Rough figures, taken from calculations and perturbed at random.

When a (100) twist grain boundary (Σ = 5) in copper with a monovacancy on the large-volume site is treated with approximate HSE06 (Ansatz, on a learned potential's structure, mesh ang: 32), the segregation energy per defect is about -0.75 eV.
For a (11-23) grain boundary in ruthenium doped interstitially with carbon at position 2, the approximate r2SCAN (Ansatz, on a learned potential's structure, mesh ang: 32) segregation energy per defect is about -1.40 eV.
What does approximate r2SCAN (Ansatz, on a learned potential's structure, coarse mesh) give for the segregation energy per defect of a (10-11) grain boundary in ruthenium doped interstitially with carbon at position 1? about -0.2 eV.
Property: segregation energy per defect; system: a (11-24) grain boundary in Ru with O in hole 2; approximate r2SCAN (Ansatz, on a learned potential's structure, mesh ang: 32) value: about -1.0 eV.
In the approximate r2SCAN (VASP, cutoff ev: 450, grain ang: 13, mesh ang: 32, relaxed ang: 9) description of a Σ27(115) grain boundary in Co with substitutional Si at the tight site, the segregation energy per defect is about -0.34 eV.
In approximate DFT (r2SCAN), the segregation energy per defect associated with a Σ7(123) grain boundary in Mo with S in hole 1 and S for its roomy atom is about -1.67 eV.
Evaluating the segregation energy per defect for the Mo Σ5(310) GB with C inserted into cavity 1 with approximate r2SCAN (Ansatz, on a learned potential's structure, mesh ang: 32) gives about -2.1 eV.
Question: For Ru (10-14) GB (form 2) + tight-site vacancy, what is the segregation energy per defect in approximate LDA (VASP, on a learned potential's structure, mesh ang: 32)? Answer: about -2.74 eV.
Within approximate r2SCAN (Ansatz, on a learned potential's structure, mesh ang: 32), the segregation energy per defect for the tungsten Σ5(100) twist boundary with interstitial nitrogen at site 2 comes to about -3.66 eV.
Evaluating the segregation energy per defect for a Σ5(310) Mo GB with O_Mo at the compressed site with approximate DFT (r2SCAN) gives about -2.50 eV.
In the approximate HSE06 (VASP, on a learned potential's structure, coarse mesh) description of the S-doped Mo Σ5(310) grain boundary (substitution at the loose site), the segregation energy per defect is about -2.12 eV.
In the approximate DFT (r2SCAN) description of the Cu Σ19(331) GB with P substituting for Cu at the open site in the 2× supercell, the segregation energy per defect is -0.45 eV.
The short answer is that the approximate r2SCAN (Ansatz, on a learned potential's structure, coarse mesh) segregation energy per defect for a Σ7(123) grain boundary in Cu with S at interstitial site 3 and C substituted at the tight site in a 2-fold supercell is about -0.75 eV.
The predicted segregation energy per defect for a Σ3(111) GB in Ir with Si segregated to one large-volume and one small-volume substitutional site per 2-fold supercell, using approximate LDA (Quantum ESPRESSO, on a learned potential's structure), is -0.64 eV.
